Surrogate-model predictions for known or invented materials (not calculations):

Calculations on R-3m Sb2Te3(0001) covered by P-31m SrSb2O6(10-11) with ML-r²SCAN+rVV10 with HSE06 band edges yield a conduction offset (film less substrate) of 1.21 eV. With ML-r²SCAN+rVV10 with HSE06 band edges, we obtain for Pnma Cs2S(001) covered by Fm-3m KF(100) a conduction offset (film less substrate) of 0.90 eV. With ML-r²SCAN+rVV10 with HSE06 band edges, we obtain for Pmn21 Cu2BaGeS4(010) covered by P63mc AlN(11-20) a conduction offset (film less substrate) of 2.13 eV. Calculations on Fm-3m PbTe(110) covered by Pnma LaAsTe(101) with ML-r²SCAN+rVV10 with HSE06 band edges yield a conduction offset (film less substrate) of 0.39 eV.